1. trigonal HfRh₆SiP₃ (space group P3): ML-DFT-r2SCAN plasma frequency ω_p 2.14 eV